Predictions of a model fitted to DFT for materials that may not exist (not simulated directly)

CuMn5NH3I4 in Cmme, orthorhombic by ML-r²SCAN+rVV10 → effective mass (holes) 3.2 m0
Dy4Au2O9 in P21/c by ML-DFT (r2SCAN) → effective mass (holes) 3.2 m0
TeAsIr2Pt2Br15 in Cmce by ML-r²SCAN+rVV10 → effective mass (holes) 3 m0
RbAg2VO4 in I-42m by ML-r²SCAN+rVV10 → effective mass (holes) 1.3 m0